Estimates from a network trained on simulations for possibly hypothetical materials (not simulated directly):

formula; symmetry; case; functional; remark; result
BaY2Si3S10; Cc; -; ML-r²SCAN; -; shear modulus μ 17.3 GPa
Os(0001)/TiB(210) interface; -; -; ML-r²SCAN+rVV10; this method failed a lab check; ideal work of separation 5.15 J m⁻²
LaCuIn5; P4/mmm; -; ML-r²SCAN; -; estimated E_gap 0.00 eV
Ba8TaNb7Au8O40; C2/c; (100) surface, from the bulk band edges; ML-HSE; -; valence band maximum below the vacuum level 5.85 eV
BP(110) with a VN overlayer; -; -; ML-r²SCAN; -; specific interface energy γ_i 1.55 J m⁻²
BaY2SnSe6; C2/m; -; ML-r²SCAN; -; shear modulus μ 16.6 GPa
melt-quenched amorphous zirconium silicon potassium oxide (Si/(Zr+Si+K) = 0.21, K/(Zr+Si+K) = 0.06); -; -; ML-r²SCAN+rVV10; a learned potential made the glass; energy of formation ΔE_f -3.46 eV atom⁻¹
a-SiO2/a-HfO2 interface with Eu–Pr oxide interlayer (cation ratio 75:25); -; -; ML-r²SCAN; "a learned potential made the glass; this method failed a lab check; the HfO2 is largely crystalline"; V_t shift -0.457 V
HfNiO2(SeO4); P1; -; ML-r²SCAN+U+rVV10; -; estimated E_gap 3.12 eV
Pt(001)/BaWO4(101) interface; -; -; ML-r²SCAN+rVV10 with HSE06 band edges; -; electron barrier height 3.26 eV
interface of Al0.875Ga0.125As0.0625Sb0.9375 with Ga0.875Al0.125Sb, coherently strained to (110)-oriented In0.75Ga0.25As; -; -; ML-HSE06 + SOC; this method failed a lab check; valence band offset ΔE_v (positive if lower in Al0.125Ga0.875Sb) -0.37 eV
interface of β-Ga0.75Al1.25O3 with β-Al0.25In0.25Ga1.5O3, coherently strained to (−201)-oriented β-Al0.75In0.25GaO3; -; -; an ML model of a dielectric-dependent hybrid + SOC; this method failed a lab check; valence band offset ΔE_v (positive if lower in β-Al0.25In0.25Ga1.5O3) -0.40 eV
Sr2ZrSnO6; Fm-3m; -; ML-r²SCAN; -; m_h 1.84 m0
interface of BiSc0.25Al0.75O3 with YLuO3, coherently strained to (001)-oriented LSAT; -; -; an ML model of a dielectric-dependent hybrid + SOC; this method failed a lab check; conduction band offset ΔE_c (positive if lower in BiAl0.75Sc0.25O3) 3.07 eV
melt-quenched amorphous zirconium bismuth niobium oxide (Bi/(Zr+Bi+Nb) = 0.25, Nb/(Zr+Bi+Nb) = 0.22); -; -; ML-r²SCAN+rVV10; a learned potential made the glass; energy of formation ΔE_f -2.97 eV atom⁻¹
melt-quenched amorphous SiNbAlON (27 at.% Si, 8.2 at.% Nb, 3.9 at.% Al, 21.3 at.% O and 39.5 at.% N); -; -; ML-r²SCAN with HSE06's shift; "a learned potential made the glass; this method failed a lab check"; estimated optical gap E_opt from Tauc extrapolation 3.34 eV
Cs3InP2; P-1; one phosphorus and one indium atom with their lattice sites swapped, charge: 0; ML-r²SCAN; -; formation energy of a pair of neighbouring anti-site defects 0.99 eV
Mg14MnVO16; Pmmm; -; ML-r²SCAN+U; -; m_h 15.5 m0
V(110) on LiTaO3(10−10) (lithium niobate structure); -; -; ML-r²SCAN+rVV10 with HSE06 band edges; -; electron barrier height 0.76 eV
CsLiHfSe3; Cmm2; neutral Se vacancy, Se-rich; ML-r²SCAN; -; energy of formation 3.89 eV
KNa2PS4; P-1; -; ML-r²SCAN; -; r2SCAN-calculated ε_inf 3.52
interface of YSc0.75Ga0.25O3 with AgTaO3, coherently strained to (001)-oriented BaSn0.25Ti0.75O3; -; -; an ML model of a dielectric-dependent hybrid + SOC; this method failed a lab check; valence band offset ΔE_v (positive if lower in AgTaO3) -0.64 eV
(100)-oriented AlIn(PO4)2 surface; I-4m2; -; ML-r²SCAN; -; valence band maximum below the vacuum level 8.21 eV
Na3PdF5; P4/mbm; -; ML-r²SCAN; -; K_0 46.3 GPa